# ML estimates for real and hypothetical materials

Q: What does ML-r2SCAN+rVV10 give for amorphous S0.49Te0.38Ge0.13 (remark: a learned potential made the glass)?
A: The formation energy is -0.03 eV/atom.

Q: What does ML-r2SCAN give for Gd3Lu2Al9Si3O15 [P21, no. 4]?
A: The static dielectric constant is 14.5.

Task: estimate the ML-r2SCAN+rVV10 result for ZrAl3(001) on MgF2(110), lattice match 4 (remark: this method failed a lab check).
Answer: work of separation 0.62 J/m²

Q: What does ML-r2SCAN+rVV10 with HSE06 band edges give for Nb3Si2(110)/CdP2(100) (remark: this method failed a lab check)?
A: The electron barrier is 0.96 eV.

Q: What does ML-r2SCAN+rVV10 give for the Rb2GePI6 (0 1 1) surface [P-1, no. 2]?
A: The ionization energy is 5.53 eV.

Task: estimate the ML-r2SCAN with HSE06's shift result for amorphous Ge0.72Al0.28O1.86 (remark: a learned potential made the glass; this method failed a lab check).
Answer: predicted Tauc gap 4.55 eV

Q: What does ML-r2SCAN+rVV10 with HSE06 band edges give for the Sr2Ge(001)/CaF2(110) interface?
A: The valence offset (film less substrate) is 7.04 eV.

Q: What does ML-r2SCAN+rVV10 give for monolayer PdS2 on Ni(111)?
A: The unrelaxed work of separation is 2.01 J/m².

Task: estimate the ML-r2SCAN result for the (311) surface of TiSSi [Fmmm].
Answer: surface energy 1.02 J/m²

Task: estimate the ML-r2SCAN and r2SCAN+rVV10 result for ordered LaPAuI0.5Br0.5 [P-1, no. 2].
Answer: static dielectric constant 17.0

Task: estimate the ML-DD-RSH-CAM result for a N vacancy in NaPaN2 [I41/amd, no. 141] (remark: further charges may be stable).
Answer: transition level above valence band (+1/0) 2.72 eV

Q: What does ML-r2SCAN+rVV10 give for ML ZrS3 contacted by VSe2?
A: The unrelaxed work of separation is 0.29 J/m².

Task: estimate the ML-r2SCAN+rVV10 result for P21/c ZrO2(11-1) on I41/amd HfSiO4(100), fit 3 (remark: this method failed a lab check).
Answer: work of separation 1.95 J/m²

Q: What does ML-r2SCAN give for BBO (BaB2O4) [R-3c, no. 167] (for T = 300 K)?
A: The isotopically pure lattice thermal conductivity is 1.25 W/(m K).

Q: What does ML-r2SCAN give for the (10-10) surface of BaAu3Al2 [P6/mmm]?
A: The work function is 2.61 eV.

Q: What does ML-HSE06 give for Cu4As2WAuSe8 [R3m, no. 160]?
A: The predicted band gap is 0.00 eV.

Task: estimate the ML-r2SCAN result for Ir3Pb in contact with amorphous SiO2 (remark: a learned potential made the glass; this method failed a lab check).
Answer: effective work function 4.17 eV

Q: What does ML-r2SCAN+rVV10 give for KSbO2(OH)2 [C2/c, no. 15]?
A: The shear modulus is 23.6 GPa.

Task: estimate the ML-r2SCAN result for LuY7O12 [I212121, no. 24] (for T = 300 K).
Answer: isotopically pure lattice thermal conductivity 10.8 W/(m K)

Q: What does ML-r2SCAN give for a (10-10)-oriented surface of potassium magnesium phosphate (KMgPO4) [P63, no. 173]?
A: The ionization energy is 5.30 eV.

Q: What does ML-r2SCAN+rVV10 give for amorphous Si93Al7 oxynitride with 28% N (remark: a learned potential made the glass)?
A: The formation energy is -2.34 eV/atom.

Task: estimate the ML-r2SCAN result for W2Si3P6Se [P3m1, no. 156].
Answer: bulk modulus 40.4 GPa

Q: What does ML-r2SCAN+U give for TiNbV2O9Cl [P21/c, no. 14] (remark: without LO-TO splitting)?
A: The highest zone-center phonon is 1069 cm⁻¹.

Task: estimate the ML-r2SCAN result for BeSi4O9 [Ccc2].
Answer: shear modulus 41.6 GPa

Task: estimate the ML-r2SCAN+rVV10 with HSE06 band edges result for the RbMnF3(100)/BaZrO3(110) interface.
Answer: valence offset (film less substrate) -0.16 eV

Task: estimate the ML-r2SCAN+rVV10 with HSE06 band edges result for Rh vacancy in CuRhSnS4 [P4122] (in the growth that favours it most) (remark: further charges may be stable).
Answer: formation energy with Fermi level in mid gap 2.40 eV

Task: estimate the ML model of the study of a defect (r2SCAN, against HSE06's band edges, with one trapped carrier's self-interaction removed) result for a vanadium dopant on a Zn site in calcium zinc oxysulfide (CaZnOS) [P63mc, no. 186] (remark: further charges may be stable).
Answer: defect's formation energy in mid-gap, under the growth that favours it 1.57 eV

Task: estimate the ML-r2SCAN result for LiFe6Co2Pd2I4 [P4/mmm, no. 123].
Answer: shear modulus 18.3 GPa

Q: What does ML-r2SCAN give for Cr2CdC [R3m, no. 160]?
A: The mean linear thermal expansion at 300 K is 11.3 ppm/K.

Q: What does ML-r2SCAN give for ordered Sr0.75Ba0.25Zn2 [R3m, no. 160]?
A: The bulk modulus is 40.5 GPa.

Q: What does ML-r2SCAN give for HfZr2MgGa2Al3 [Amm2]?
A: The shear modulus is 68 GPa.

Task: estimate the ML-r2SCAN result for ScHf2NiCu2Zn3 [Amm2, no. 38].
Answer: plasma frequency 3.57 eV